Compound & Space group & Method & sub-bandgap reflectance \\
\hline
CaSnN2 & I-42d & ML-HSE06 & 0.155 \\
VCu₂Sr₂F₁₂ & P1̄ & ML-r2SCAN+U and HSE06 & 0.0489 \\
SbInSe₃ & Cmc2₁ & ML-r2SCAN and r2SCAN+rVV10 & 0.304 \\
V₂RhBaO₈ & P3̄ & ML-r2SCAN & 0.169 \\
Ta₂Mn₄O₉ & P6₃/m & ML-r2SCAN & 0.131 \\
TiSe₂S₆ & Fdd2 & ML-r2SCAN & 0.222 \\
KCdZn2(BO3)2F & P-31c & ML-HSE06 & 0.0595 \\
GeBi₄Te₂S₇ & R3m & ML-r2SCAN and r2SCAN+rVV10 & 0.340 \\
Li₂TeO₃ (lithium tellurite) & C2/c & ML-HSE06 & 0.074 \\
WTiMgBa₃O₉ & P6₃mc & ML-HSE06 & 0.111 \\
DyCsS₂ & R3̄m & ML-HSE06 & 0.129 \\
MgZnCd2Se4 & I-42d & ML-r2SCAN & 0.169 \\